Values estimated by a neural network for known or invented materials (not calculations).

## amorphous Ti0.54Ge0.31Zn0.15Ox
ML-r2SCAN with HSE06's shift results
remark: a learned potential made the glass; this method failed a lab check
estimated Tauc gap energy ET: 4.26 eV